# Predictions of a model fitted to DFT for known or invented materials

Pd2Bi in C2/m, (131) surface by ML-r2SCAN -> r²SCAN ΔE_ads(N) 1.76 eV
ZnNiGeO4 in P21, (10-1) surface by ML-RPBE -> oxygen adsorption energy calculated with the RPBE functional 2.85 eV
Pd3AuSn2 in P-3m1, (0001) surface by ML-RPBE -> oxygen adsorption energy calculated with the RPBE functional 2.23 eV
K2GdGaPdO5 in P-1, (100) surface by ML-RPBE -> carbon adsorption energy calculated with the RPBE functional 4.50 eV